crystal; space group; case; functional; result
Cu2Au3Ge; R-3m; -; ML-r2SCAN; estimated Eg 0.0 eV
ZnIn2SnN4; I-4; (100) slab; ML-RPBE; DFT (RPBE) adsorption energy for H* -1.1 eV
Ti3RuSe2; C2/m; -; ML-HSE06; estimated Eg 0.0 eV
La3CuRh3Ge2; P-62m; -; ML-r2SCAN; formation energy -0.8 eV atom⁻¹